Calculated results with some random noise added

Hf0.5Zr0.5O2 in hafnia's polar orthorhombic form, with Hf and Zr in alternate (001) planes, interstitial hydrogen beside a tungsten atom occupying a hafnium site | approximate HSE06 (remark: some electrons of W_Hf–H_i(-3) may be the host's own) | binding energy of the complex formed via W_Hf(-2) + H_i(-1) → W_Hf–H_i(-3) -0.04 eV
zinc-blende GaAs, O on As's site next to Se on As's site | approximate HSE06 (remark: the host may rearrange around O_As–Se_As(0)) | binding energy (positive if they attract) (between neutral defects) 1.08 eV
monoclinic Ga2O3, C on O's site next to interstitial Ga | approximate HSE06 (remark: C_O–Ga_i(+7) may not be converged; C_O–Ga_i(+6) may not be converged) | (+7/+6) level measured from the valence band maximum 1.05 eV
monoclinic ZrO2 (P21/c), complex of carbon in place of one oxygen atom and a carbon atom occupying an oxygen site | approximate HSE06 (remark: a level of C_O–C_O may be missing) | complex binding energy for total charge 0 5.36 eV